Estimates for ideal, clean interfaces

With ML-r2SCAN+rVV10, we obtain for Sr2Sn(001)/B6O(10-11) a work of interfacial separation of 2.12 J m⁻².

With ML-r2SCAN+rVV10, we obtain for P213 RhSi(100) on Pm-3n V3Ge(100) a work of interfacial separation of 4.04 J m⁻².

Calculations on Ta(110)/PbS(100) with ML-r2SCAN+rVV10 (remark: this method failed a lab check: work of separation) yield a work of interfacial separation of 3.05 J m⁻².

Calculations on P-6m2 LiPd(0001) on P21/m Ta2Se3(10-1) with ML-r2SCAN+rVV10 yield a work of interfacial separation of 1.57 J m⁻².

With ML-r2SCAN+rVV10, we obtain for PtIn2(111)/Si(111) (remark: this method failed a lab check: work of separation) a work of interfacial separation of 2.07 J m⁻².

Calculations on Fm-3m Co2MnSi(110) on Fm-3m Li2S(110) with ML-r2SCAN+rVV10 (remark: this method failed a lab check: work of separation) yield a work of interfacial separation of 1.26 J m⁻².

Calculations on TlInSe2(110)/SrMg2Sb2(0001) with ML-r2SCAN+rVV10 yield a work of interfacial separation of 0.68 J m⁻².

Calculations on Be(0001)/NbAs(101) with ML-r2SCAN+rVV10 yield a work of interfacial separation of 2.71 J m⁻².

With ML-r2SCAN+rVV10, we obtain for YbSi2(11-20)/Pd(111) a work of interfacial separation of 3.94 J m⁻².

Calculations on NiSb(0001)/GaGeTe(0001) with ML-r2SCAN+rVV10 (remark: this method failed a lab check: work of separation) yield a work of interfacial separation of 1.5 J m⁻².

Calculations on CuAu(101) in contact with YF3(001) with ML-r2SCAN+rVV10 (remark: this method failed a lab check: a work of adhesion's change between two substrates) yield a work of separation (WoS) of 0.57 J m⁻².

Calculations on V5Si3(100)/Nb(100) with ML-r2SCAN+rVV10 yield a work of interfacial separation of 5.44 J m⁻².

Calculations on I4/m Ti5Te4(110) on P42/mnm V8N(110) with ML-r2SCAN+rVV10 yield a work of interfacial separation of 2.38 J m⁻².

Calculations on TaC(100)/Ca4As2O(001) with ML-r2SCAN+rVV10 (remark: this method failed a lab check: work of separation) yield a work of interfacial separation of 0.85 J m⁻².

With ML-r2SCAN+rVV10, we obtain for Cr3C(010)/LuMg(100) a work of interfacial separation of 3.92 J m⁻².

With ML-r2SCAN+rVV10, we obtain for ZnAl2Se4(001)/AgCuS(010) a work of interfacial separation of 1.12 J m⁻².

Calculations on HfRu(100)/Mo3Al2C(100) with ML-r2SCAN+rVV10 yield a work of interfacial separation of 4.85 J m⁻².

Calculations on Cmcm FeAl6(001) on P6/mmm YGa2(11-20) with ML-r2SCAN+rVV10 yield a work of interfacial separation of 2.39 J m⁻².

Calculations on BiScO3(010)/perovskite CaSnO3(001) with ML-r2SCAN+rVV10 yield a work of interfacial separation of 2.79 J m⁻².

Calculations on Immm RbO(011) on P3221 SiO2(10-10) with ML-r2SCAN+rVV10 yield a work of interfacial separation of 0.92 J m⁻².

With ML-r2SCAN+rVV10, we obtain for Ni3Si(100)/Os(10-10) a work of interfacial separation of 5.57 J m⁻².

Calculations on SrGa4O7(001)/PrAlO3(11-20) with ML-r2SCAN+rVV10 yield a work of interfacial separation of 1.82 J m⁻².

Calculations on Pm-3m YPd3(111) on Pm-3m YZn(111) with ML-r2SCAN+rVV10 yield a work of interfacial separation of 2.74 J m⁻².

Calculations on Ni(100)/Mo2N(101) with ML-r2SCAN+rVV10 yield a work of interfacial separation of 4.82 J m⁻².